Estimates for ideal, clean interfaces

formula; theory; remark; work of separation [J m-2]
Ca₂Si (001) deposited on LaN (100); ML-r²SCAN+rVV10; -; 0.83
Imma BaAg2(011) on I4/mcm W2B(101); ML-r²SCAN+rVV10; -; 2.06
P4/mbm Mo3B2(100) on I41/amd YPO4(110); ML-r²SCAN+rVV10; this method failed a lab check: work of separation; 1.22
Fm-3m Pb(111) on Fm-3m LiCl(100); ML-r²SCAN+rVV10; this method failed a lab check: work of separation; 0.28
Ni₂In₃ (011̄1) deposited on ThP (100); ML-r²SCAN+rVV10; -; 1.5
HfTe₂ (0001) deposited on NbSe₃ (101̄); ML-r²SCAN+rVV10; -; 0.26
Nb₂GaC (0001) deposited on Ni₂In₃ (101̄0); ML-r²SCAN+rVV10; -; 3.94
Ti₅Se₄ (110) deposited on Sc₅Ge₃ (0001); ML-r²SCAN+rVV10; -; 1.69